Surrogate-model predictions

[ML-estimated HSE06] hafnon, HfSiO4, +2 state of the Ag interstitial: long-range migration barrier = 0.32 eV
[surrogate r2SCAN] ZrO2, C in interstitial configuration in the +2 charge state, monoclinic: migration enthalpy = 1.31 eV
[ML-r2SCAN] HfO2 (P21/c), interstitially diffusing Co with charge +1, monoclinic: long-range migration barrier = 2.82 eV
[ML-predicted HSE06] CdTe, interstitial Ta in the +3 charge state, zinc-blende: activation energy for migration = 1.29 eV
[surrogate r2SCAN] Al2O3 (R-3c), +1 state of Cr_int, corundum: long-range migration barrier = 3.01 eV
[surrogate r2SCAN] La2O3, Br_O-V_O pair [-1], hexagonal: long-range migration barrier = 2.78 eV
[estimated HSE06] β-Ga2O3, interstitial Sn atom [0]: migration enthalpy = 0.57 eV
[ML-r2SCAN] ZnSe, Zr interstitial carrying total charge +4, zinc-blende: rate-limiting migration barrier = 1.73 eV
[ML-predicted r2SCAN] rutile TiO2, Ag_i [+3]: long-range migration barrier = 0.73 eV
[ML-HSE06] SnO, K_i in charge state +1, tetragonal: migration barrier = 0.54 eV
[surrogate r2SCAN] LiTaO3, Sn_i in charge state +2, rhombohedral: migration enthalpy = 1.56 eV
[ML-r2SCAN] zinc-blende ZnTe, Mg(Zn) diffusing via V(Zn) with charge -2: migration barrier = 1.3 eV
[ML-r2SCAN] Au (Fm-3m), substitutional Pd on the Au sublattice diffusing with a Au vacancy, fcc: rate-limiting migration barrier = 0.89 eV
[estimated r2SCAN] Si (Fd-3m), Cu migration by the interstitial mechanism, diamond-cubic, charge -1: kinetic barrier to long-range diffusion = 0.46 eV
[estimated HSE06] BAs, interstitial Sb atoms in the +3 charge state, zinc-blende: energy barrier for diffusion (excluding formation) = 2.65 eV
[ML-r2SCAN] Nb, Lu substituting Nb and migrating via a Nb vacancy, bcc: rate-limiting migration barrier = 1.12 eV